Calculated results with some random noise added

cubic Y2O3 (space group Ia-3, cubic), complex of an O self-interstitial and Si on the Y site; approximate HSE06; binding energy (positive if they attract) (Si_Y(+1) + O_i(-2) → Si_Y–O_i(-1)) 0.95 eV
zinc-blende SiGe, complex of a vacant Ge site and B on the Si site, ordered alloy phase; approximate HSE06 (remark: B_Si–v_Ge(0) can rearrange into a lower defect; B_Si(-1) can rearrange into a lower defect; v_Ge(0) can rearrange into a lower defect); binding energy (positive if they attract) (B_Si(-1) + v_Ge(0) + h⁺ → B_Si–v_Ge(0)) 0.42 eV